Neural-network predictions for materials that may not exist (not calculations)

ML-DFT-r2SCAN run on YSiBO₅ (P2₁/c, No. 14), (1 0 1̄) surface plane finished: surface energy = 0.94 J/m²
ML-DFT-r2SCAN run on Al₆Ni₄Y₃Ca₃O₂₄ (R3̄c, No. 167), (112̄0) surface plane finished: surface energy = 1.59 J/m²
ML-DFT-r2SCAN run on U₂O₂Te (I4/mmm, No. 139), (0 0 1) surface plane finished: surface energy = 0.72 J/m²
ML-DFT-r2SCAN run on Co4V3Ru (Pmmm), (010) surface finished: surface energy = 2.70 J/m²
ML-DFT-r2SCAN run on BeSiAsP (Cc, No. 9), (2 0 1̄) surface plane finished: surface energy = 1.17 J/m²
ML-DFT-PBEsol run on Ca2Pd2As (Immm), (001) surface finished: surface energy = 0.81 J/m²
ML-DFT-r2SCAN run on PdCo₂La (Pm3̄m, No. 221), (2 1 0) surface plane finished: surface energy = 0.94 J/m²
ML-DFT-r2SCAN run on Ca₂OF₂ (P3̄m1, No. 164), (0001) surface plane finished: surface energy = 0.40 J/m²